# A fitted model's guesses (not calculations)

ML-HSE06 predicts that NaLiSiB3 (R-3m, #166) has a predicted band-gap energy of 2.30 eV.